ML-r2SCAN+rVV10 predicts that (NbBr4)(NbF6) [Cm] has an energy separation between the two lowest conduction bands of 0.04 eV.
ML-r²SCAN gives GaSm₄SbS₉ [Aea2] an energy separation between the two lowest conduction bands of 0.01 eV.
ML-r2SCAN+rVV10 predicts that NaCs₂AsCl₆ [Fm-3m] has an energy separation between the two lowest conduction bands of 0.69 eV.
ML-r²SCAN predicts that Sr2MgS3 [P-3m1] has an energy separation between the two lowest conduction bands of 1.16 eV.
ML-r2SCAN+rVV10 predicts that Sn₂₂Te₂H₃₀Br₅N₅O₆ [P2₁] has an energy separation between the two lowest conduction bands of 0.02 eV.
ML-r²SCAN gives Sn₄Pt₅Ta₄Ge [I-4] an energy separation between the two lowest conduction bands of 0.08 eV.
ML-r2SCAN+rVV10 predicts that AlGaAg₂S₄ [I-4] has an energy separation between the two lowest conduction bands of 1.15 eV.
ML-r²SCAN predicts that NaRhO2 [P63/mmc] has an energy separation between the two lowest conduction bands of 0.14 eV.
ML-r2SCAN+rVV10 gives Sr₆Te₃SeS₂ [C2/m] an energy separation between the two lowest conduction bands of 0.47 eV.
ML-r²SCAN predicts that Na2SrThF8 [I-4] has an energy separation between the two lowest conduction bands of 0.13 eV.
ML-r2SCAN+rVV10 predicts that C5H6N3NaO7 [P21/m] has an energy separation between the two lowest conduction bands of 0.01 eV.
ML-r2SCAN+rVV10 gives Bi₃Pa₄LaSe₁₆ [P1] an energy separation between the two lowest conduction bands of 0.03 eV.
ML-r2SCAN+rVV10 predicts that C₁₀H₁₇N₃O₅S [P6₃] has an energy separation between the two lowest conduction bands of 0.01 eV.
ML-r2SCAN+rVV10 predicts that Ag₂LiSbSeS₃ [Pmn2₁] has an energy separation between the two lowest conduction bands of 0.46 eV.
ML-r²SCAN predicts that La₂BaO₄ [Pnma] has an energy separation between the two lowest conduction bands of 0.23 eV.
ML-r2SCAN+rVV10 gives HgRb₃Br₅ [P-1] an energy separation between the two lowest conduction bands of 0.73 eV.
ML-r²SCAN gives Rb₉NaH₆Au₁₅O₃₂ [P-1] an energy separation between the two lowest conduction bands of 0.15 eV.
ML-r²SCAN predicts that half-Heusler SnPtHf has an energy separation between the two lowest conduction bands of 0.94 eV.
ML-r2SCAN+rVV10 gives C₁₁H₁₃ClO₄ [C2] an energy separation between the two lowest conduction bands of 0.07 eV.
ML-r²SCAN gives CoTeO₃ [Pnma] an energy separation between the two lowest conduction bands of 0.02 eV.
ML-r²SCAN predicts that CsGa(SeO4)2 [C2/m] has an energy separation between the two lowest conduction bands of 1.52 eV.
ML-r²SCAN predicts that CdHSbO₃ [R-3] has an energy separation between the two lowest conduction bands of 1.00 eV.
ML-r2SCAN+rVV10 predicts that U₂H₂Br₃Cl [P3m1] has an energy separation between the two lowest conduction bands of 0.04 eV.
ML-r²SCAN gives Pt₂PdNi₂ZnO₉ [P6₃mc] an energy separation between the two lowest conduction bands of 0.04 eV.
ML-r²SCAN predicts that CdSrRb₂Cs₂O₄ [Ibam] has an energy separation between the two lowest conduction bands of 1.28 eV.
ML-r2SCAN+rVV10 predicts that CdK₃Cl₅ [I4/mcm] has an energy separation between the two lowest conduction bands of 0.98 eV.
ML-r2SCAN+rVV10 predicts that BaNa₄As₂ [R-3m] has an energy separation between the two lowest conduction bands of 1.28 eV.
ML-r2SCAN+rVV10 predicts that Ge8H9IO6 [P-1] has an energy separation between the two lowest conduction bands of 0.12 eV.
ML-r2SCAN+rVV10 gives IrTe₈Br₅ [P-1] an energy separation between the two lowest conduction bands of 0.12 eV.
ML-r2SCAN+rVV10 predicts that Ge₉H₂₁O₄P [P6₃] has an energy separation between the two lowest conduction bands of 0.02 eV.
ML-r²SCAN gives SrYH5 [Pna21] an energy separation between the two lowest conduction bands of 0.20 eV.
ML-r2SCAN+rVV10 gives ZrLa₂Cs₂S₆ [C2/m] an energy separation between the two lowest conduction bands of 0.23 eV.